## Al2MnNiO6 (space group P-1)
ML-r2SCAN+U results
hole mass (along c): 3.4 m_e

## Al4Fe3Mn (space group P4/mmm)
ML-r2SCAN meta-GGA results
resistivity times mean free path along best axis: 16.6 ×10⁻¹⁶ Ω m²

## glassy TiO2-HfO2-SiO2 (21 mol% HfO2 and 5 mol% SiO2, balance TiO2)
ML-r2SCAN with HSE06's shift results
remark: a learned potential made the glass; this method failed a lab check
refractive index at 633 nm: 2.302

## CuAu3 (111) [Pm-3m] on a Sr2B2O5 (001) [P21/c] substrate
ML-r2SCAN+rVV10 results
interface dipole: 1.95 eV